Output of a DFT surrogate for real and hypothetical materials (not first-principles results)

When orthorhombic PtGeAs2 in P212121 is calculated with ML-r2SCAN+rVV10, the predicted band gap is 0.00 eV.
We ran ML-r2SCAN+rVV10 on CsRb3K4Br8 in R-3m and found that its predicted band gap is 4.93 eV.
We ran ML-DFT (r2SCAN) on an amorphous SiO2/HfO2 stack with an oxide layer whose cations are 50% lanthanum and 50% gadolinium (remark: a learned potential made the glass; this method failed a lab check; the HfO2 is largely crystalline) and found that its threshold shift is -0.564 V.
We ran ML-r2SCAN with HSE06 band edges on a Se vacancy (VSe) in orthorhombic PtBa3Se2 in Immm (in the growth that favours it most) (remark: further charges may be stable) and found that its formation energy with Fermi level in mid gap is -0.30 eV.
When PtBi2 on InAlAs2(001) is calculated with ML-r2SCAN with HSE06 band edges (remark: this method failed a lab check), the electron barrier is 0.71 eV.
We ran ML-r2SCAN+rVV10 on P42/mnm RuO2(101) on P-3m1 La2O2Se(0001) (remark: this method failed a lab check) and found that its work of separation is 1.42 J/m².
We ran ML-r2SCAN with HSE06's shift on amorphous Si65Y35 oxynitride with 68% N (remark: a learned potential made the glass; this method failed a lab check) and found that its predicted Tauc gap is 4.19 eV.
When the orthorhombic MnAg2SiO4 (010) surface in Pmn21 is calculated with ML-r2SCAN+U, the ionization potential is 5.33 eV.
We ran ML-r2SCAN with HSE06 band edges on a N dopant on a S site (NS) in orthorhombic Ni3Ta2S8 in Pbam (in the growth that favours it most) (remark: further charges may be stable) and found that its formation energy with Fermi level in mid gap is 2.47 eV.
We ran ML-DFT (r2SCAN) on rhombohedral InNi9Bi2 in R-3m and found that its predicted band gap is 0.00 eV.
When Y2Mo4O15 in P21/c is calculated with ML-r2SCAN+U, the mean electron effective mass is 5.0 electron masses.
We ran ML-r2SCAN with HSE06 band edges on an Al dopant on a Hf site (AlHf) in monoclinic HfGe2O6 in C2/c (remark: further charges may be stable) and found that its transition level above valence band (0/-1) is 1.66 eV.
When Te on P's site in Sr5P8 in C2/m is calculated with ML-hybrid DFT (HSE06) (remark: further charges may be stable), the transition level above valence band (+1/0) is 1.44 eV.
When the triclinic Pd7Cu3TiF24 (100) surface in P-1 is calculated with ML-DFT (r2SCAN), the surface energy is 0.41 J/m².
We ran an ML model of a learned potential on amorphous Si79La21 oxide and found that its density is 3.07 g/cm³.
We ran ML-r2SCAN+rVV10 with HSE06 band edges on a cubic HfPdSn(100)/cubic CdSe(110) junction and found that its valence offset (film less substrate) is 1.37 eV.